{"formula": "Fe₆ThCeCa₃Ba₂O₁₈", "sg": "P1, No. 1", "xc": "ML-r2SCAN", "remark": "without LO-TO splitting", "highest zone-center phonon [cm-1]": 697}
{"formula": "GaTl₃Se₃", "sg": "P2₁/m, No. 11", "xc": "ML-r2SCAN+rVV10", "remark": "without LO-TO splitting", "highest zone-center phonon [cm-1]": 250}
{"formula": "Tl₂NpGe₂F₁₄", "sg": "Cc, No. 9", "xc": "ML-r2SCAN", "remark": "without LO-TO splitting", "highest zone-center phonon [cm-1]": 670}
{"formula": "AlCuSi₂P₄", "sg": "I-42m, No. 121", "xc": "ML-HSE06+D3", "remark": "without LO-TO splitting", "highest zone-center phonon [cm-1]": 534}
{"formula": "Mo₃Y₂O₁₂", "sg": "P2₁/c, No. 14", "xc": "ML-r2SCAN", "remark": "without LO-TO splitting", "highest zone-center phonon [cm-1]": 980}
{"formula": "Ga₃₂CaBa₇O₅₆", "sg": "C2, No. 5", "xc": "ML-r2SCAN", "remark": "without LO-TO splitting", "highest zone-center phonon [cm-1]": 817}
{"formula": "Al₃AsP₂", "sg": "P31m, No. 157", "xc": "ML-r2SCAN+rVV10", "remark": "without LO-TO splitting", "highest zone-center phonon [cm-1]": 449}
{"formula": "Sc2NbSe4", "sg": "Cm", "xc": "ML-r2SCAN+rVV10", "remark": "without LO-TO splitting", "highest zone-center phonon [cm-1]": 305}
{"formula": "Pb2InPaS6", "sg": "P21/c", "xc": "ML-r2SCAN", "remark": "without LO-TO splitting", "highest zone-center phonon [cm-1]": 340}
{"formula": "double perovskite MnCoLa₂O₆", "sg": "P2₁/c, No. 14", "xc": "ML-HSE06", "remark": "without LO-TO splitting", "highest zone-center phonon [cm-1]": 645}
{"formula": "ZnMg₅Sb₄", "sg": "R-3c, No. 167", "xc": "ML-r2SCAN+rVV10", "remark": "without LO-TO splitting", "highest zone-center phonon [cm-1]": 260}
{"formula": "GaPrTe₂", "sg": "R3, No. 146", "xc": "ML-HSEsol", "remark": "without LO-TO splitting", "highest zone-center phonon [cm-1]": 173}